Surrogate-model predictions for known or invented materials (not first-principles results)

When hydrogen at an interstitial site in CdBe2GaTe4 (space group Pc) is calculated with an ML model of the study of a defect (r2SCAN, against HSE06's band edges) (remark: further charges may be stable), the defect formation energy E_f (EF at midgap, most favorable chemical potentials) is 1.5 eV.
When Mn2SnTaSe6 (space group Cccm) is calculated with ML-r2SCAN+rVV10, the estimated bandgap is 0.0 eV.
When Sr3In3P5 (space group R-3c) is calculated with ML-r2SCAN and r2SCAN+rVV10, the static dielectric constant κ is 17.
We ran ML-r2SCAN0 on NiFeCrSnO6 (space group R3) (remark: without LO-TO splitting) and found that its ω_max(Γ) is 703 1/cm.